# Estimates from a network trained on simulations for possibly hypothetical materials (not simulated directly)

At the ML-r2SCAN+D3 level, amorphous Ga7Si16Se77 (remark: a learned potential made the glass) shows an E_form of -0.25 eV per atom. According to ML-r2SCAN, amorphous As64Mg36 oxide (remark: a learned potential made the glass) has an E_form of -2.25 eV per atom. At the ML-r2SCAN level, (Sc₂O₃)₀.₆₁(Al₂O₃)₀.₃(Ta₂O₅)₀.₀₉ glass (remark: a learned potential made the glass) shows an E_form of -3.36 eV per atom. According to ML-r2SCAN+D3, Ge₆₁Si₁₂S₂₇ glass (at.%) (remark: a learned potential made the glass) has an E_form of -0.13 eV per atom. At the ML-r2SCAN+D3 level, Ge₈Si₇₆As₁₆ glass (at.%) (remark: a learned potential made the glass) shows an E_form of -0.41 eV per atom. At the ML-r2SCAN level, amorphous As70Al30 oxynitride with 18% N (remark: a learned potential made the glass) shows an E_form of -1.94 eV per atom. At the ML-r2SCAN+D3 level, Ga₁₁Ge₃₀As₁₇S₄₂ glass (at.%) (remark: a learned potential made the glass) shows an E_form of -0.22 eV per atom. At the ML-r2SCAN+D3 level, Ge₂₄Te₃₀Se₄₆ glass (at.%) (remark: a learned potential made the glass) shows an E_form of -0.07 eV per atom. According to ML-r2SCAN+D3, Sb₂₁Te₇₉ glass (at.%) (remark: a learned potential made the glass) has an E_form of 0.05 eV per atom. According to ML-r2SCAN, (SiO₂)₀.₇₈₈(Al₂O₃)₀.₁₇₆(TiO₂)₀.₀₃₅ glass (remark: a learned potential made the glass) has an E_form of -2.96 eV per atom. According to ML-r2SCAN, (SiO₂)₀.₆₉₃(Y₂O₃)₀.₂₆₁(Ta₂O₅)₀.₀₄₆ glass (remark: a learned potential made the glass) has an E_form of -3.28 eV per atom. At the ML-r2SCAN level, amorphous Si83Zr17 oxynitride with 22% N (remark: a learned potential made the glass) shows an E_form of -2.51 eV per atom. At the ML-r2SCAN+D3 level, amorphous Ge25Ga4Te48Se23 (remark: a learned potential made the glass) shows an E_form of -0.05 eV per atom. According to ML-r2SCAN, (TiO₂)₀.₃₄(SiO₂)₀.₃₄(MgO)₀.₃₂ glass (remark: a learned potential made the glass) has an E_form of -2.98 eV per atom. At the ML-r2SCAN+D3 level, Ta₁₈Ge₁₁Se₆₄S₇ glass (at.%) (remark: a learned potential made the glass) shows an E_form of -0.51 eV per atom. At the ML-r2SCAN level, Si₀.₆₄Ta₀.₂₇Al₀.₀₉O₁.₂₂₅N₀.₅₇₇ glass (remark: a learned potential made the glass) shows an E_form of -2.23 eV per atom.